Rough figures, taken from calculations and perturbed at random

With approximate HSE06, we obtain for the As_N-Mg_Ga complex in wurtzite GaN [P63mc] (remark: As_N–Mg_Ga can rearrange into a lower defect) a binding energy (Fermi level at mid-gap) of -0.5 eV. Calculations on the C_As-N_As pair in zinc-blende GaAs with approximate HSE06 yield a binding energy at E_F = the conduction band's bottom of 0.18 eV. With approximate HSE06, we obtain for the nearest-neighbour pair of a single P atom replacing Si and P substituting for Ge in zinc-blende SiGe (an ordered alloy) (remark: P_Ge–P_Si can rearrange into a lower defect; P_Si(+1) can rearrange into a lower defect) a binding energy (positive if they attract) (between neutral defects) of 0.42 eV. With approximate HSE06, we obtain for a complex of the La_Al substitutional defect and Zr substituting for Al at nearest-neighbour separation in alpha-Al2O3 [R-3c] a neutral-state association energy of 0.37 eV. With approximate HSE06, we obtain for Mg at an Al site next to a V_La vacancy in rhombohedral LaAlO3 (remark: the host may rearrange around Mg_Al–v_La(0)) a ε(0/-3) above the valence band maximum of 1.45 eV. Calculations on a nearest-neighbor pair of tin substituting for gallium and gallium substituting for zinc in InGaZnO4 [P2/m] (an ordered alloy) with approximate HSE06 yield a pair binding energy at total charge +2 of -0.16 eV. Calculations on the Mg_Hf-Y_Zr pair in Hf0.5Zr0.5O2 in hafnia's polar orthorhombic form, with Hf and Zr in alternate (001) planes with approximate HSE06 (remark: the host may rearrange around Mg_Hf–Y_Zr(+1); the host may rearrange around Mg_Hf(+1); a lower state of Mg_Hf(+1) may be missing; the host may rearrange around Y_Zr(+1)) yield a binding energy (Fermi level at the host's own trapped hole's level) of 0.58 eV. With approximate HSE06, we obtain for F on O's site next to interstitial H in Si2N2O [Cmc21] a complex binding energy, F_O(+1) + H_i(+1) → F_O–H_i(+2) of -0.61 eV. Calculations on F substituting for O as a nearest neighbour of Sn occupying one Si site in α-quartz SiO2 with approximate HSE06 (remark: the host may rearrange around F_O(0)) yield a binding energy (positive if they attract) (between neutral defects) of 2.25 eV. With approximate r2SCAN, we obtain for the Li_Zn–V_Zn complex in the -3 charge state in wurtzite ZnO (remark: The guest and the vacancy have formal charges of one sign, so they may repel, and be kept together only by the definition) an activation energy for migration (within the (0 0 1) plane) of 1.15 eV. Calculations on the 1NN complex of one Be atom in place of a host Al atom with one Be atom in place of a host Al atom in wurtzite AlN [P63mc] with approximate HSE06 yield a binding energy (positive if they attract) (Fermi level at the conduction band's bottom) of -0.37 eV. Calculations on a nearest-neighbor pair of Si substituting for Hf and a C atom occupying an O site in monoclinic HfO2 with approximate HSE06 yield a binding energy (positive if they attract) (C_O(+4) + Si_Hf(0) → C_O–Si_Hf(+4)) of 3.07 eV. With approximate HSE06, we obtain for H in interstitial configuration carrying total charge -1 in germanium a diffusion barrier (in all three dimensions) of 0.4 eV. With approximate r2SCAN, we obtain for As atom at an interstitial site, q = +3 in MgO [Fm-3m] (rock-salt) a long-range migration barrier (in all three dimensions) of 1.79 eV. Calculations on Mg at a site normally held by Cu paired with the Cu vacancy at nearest-neighbour distance in cuprite Cu2O with approximate HSE06 yield a stabilization energy of the pair in Mg_Cu(+1) + v_Cu(-1) → Mg_Cu–v_Cu(0) of 2.22 eV. Calculations on a vacancy left by a missing Si atom as a nearest neighbour of the P-on-Si substitution in β-Si3N4 with approximate HSE06 (remark: the host may rearrange around P_Si–v_Si(0); the host may rearrange around P_Si–v_Si(-1); P_Si–v_Si can rearrange into a lower defect) yield a transition level above valence band (0/-1) of 1.28 eV.